Q: What does ML-r2SCAN give for Gd3GaSb4O16 (I-4m2) (at 300 K)?
A: The frequency below which heat is carried (50%) is 60.0 cm-1.

Q: What does ML-r2SCAN+rVV10 give for AgCl6KTh (No. 163) (T = 300 K)?
A: The frequency below which heat is carried (50%) is 21.0 cm-1.

Q: What does ML-r2SCAN+rVV10 give for Ge2Sb3Se2Sr3 (No. 9) (T = 300 K)?
A: The frequency below which heat is carried (50%) is 31.1 cm-1.

Q: What does ML-r2SCAN+rVV10 give for RbSmS2 (R-3m) (at 300 K)?
A: The frequency below which heat is carried (50%) is 56.6 cm-1.